LiAl2PS2 (space group Pnnm)
functional: ML-r2SCAN, without spin-orbit coupling, over all directions
electron effective mass: 0.50 m_e

YScAlN3 (space group Pnna)
functional: ML-HSE06 with spin-orbit coupling where it matters, over all directions
electron effective mass: 0.60 m_e

Ag2MgSiS4 (space group Pc)
functional: ML-r2SCAN
electron effective mass: 0.259 m_e

CsInAs2O7 (space group R-3)
functional: ML-r2SCAN
electron effective mass: 0.44 m_e

Ba6La6Np3Se12O8 (space group I-4)
functional: ML-r2SCAN
electron effective mass: 8.1 m_e

Cs4Te3SeS2 (space group P-1)
functional: ML-r2SCAN+rVV10
electron effective mass: 0.59 m_e

Cs3AgF4 (space group Pmn21)
functional: ML-r2SCAN
electron effective mass: 0.57 m_e

Tl3ScLa2S6 (space group C2/m)
functional: ML-r2SCAN+rVV10
electron effective mass: 1.39 m_e

Li2HgMgCl6 (space group R3)
functional: ML-r2SCAN
electron effective mass: 0.65 m_e

RbTl2P5S9 (space group C2/m)
functional: ML-r2SCAN
electron effective mass: 1.55 m_e

Li5H29I2O24 (space group P-1)
functional: ML-r2SCAN+rVV10
electron effective mass: 1.15 m_e

Li3Eu(PS4)2 (space group R-3c)
functional: ML-r2SCAN
electron effective mass: 8.8 m_e

MgMnCl6 (space group P-31m)
functional: ML-r2SCAN+U+rVV10
electron effective mass: 5.7 m_e

BaScF5 (space group Immm)
functional: ML-r2SCAN
electron effective mass: 5.2 m_e

ZnGa4As4S (space group R3m)
functional: ML-HSE06 with spin-orbit coupling where it matters, over all directions
electron effective mass: 0.092 m_e

K2Rb4Pu3F18 (space group R-3m)
functional: ML-r2SCAN
electron effective mass: 26.5 m_e

KBC9N3F5 (space group P2_1/c)
functional: ML-r2SCAN
electron effective mass: 3.2 m_e

K2LiCo(NO2)6 (space group I-4m2)
functional: ML-r2SCAN+U
electron effective mass: 7.8 m_e

Mn2Br3F (space group C2/m)
functional: ML-r2SCAN+U+rVV10
electron effective mass: 1.60 m_e

ordered ZnTe0.5S0.5 (space group P-6m2)
functional: ML-r2SCAN+rVV10, without spin-orbit coupling, over all directions
electron effective mass: 0.169 m_e

Ag2Nb2(P2O7)3 (space group P63/m)
functional: ML-r2SCAN
electron effective mass: 2.32 m_e

Ba7ThZnO10 (space group Fdd2)
functional: ML-r2SCAN
electron effective mass: 0.82 m_e

HgVO3F (space group Cmm2)
functional: ML-r2SCAN
electron effective mass: 2.28 m_e

TiVO4 (space group C2221)
functional: ML-r2SCAN+U
electron effective mass: 1.66 m_e